Estimates for ideal, clean interfaces

Formula, Method, Remark, Work of separation [J m-2]
orthorhombic MgTi2O5(110) with a cubic SrO(100) overlayer, ML-r2SCAN+rVV10, -, 0.99
rhombohedral B(10-11) with a rhombohedral TlBiS2(01-12) overlayer, ML-r2SCAN+rVV10, -, 2.12
fcc Cu(100) with a ζ-Fe2N-type W2C(010) overlayer, ML-r2SCAN+rVV10, -, 3.84
Ce(001) on ZnTiO3(10−14) (ilmenite structure), ML-r2SCAN+rVV10, this method failed a lab check: a work of adhesion's change between two substrates, 2.29
Pm-3n Nb3Ge(100) on I-42m Cu2ZnSiTe4(001), ML-r2SCAN+rVV10, this method failed a lab check: work of separation, 2.26
trigonal HfTe2(0001) with an orthorhombic HfSi(210) overlayer, ML-r2SCAN+rVV10, -, 0.61
pyrochlore-type La2Zr2O7(110) with a cubic YMg(110) overlayer, ML-r2SCAN+rVV10, this method failed a lab check: work of separation, 1.24
Pnma BaCO3(101) on P42/nmc ZrO2(001), ML-r2SCAN+rVV10, -, 0.81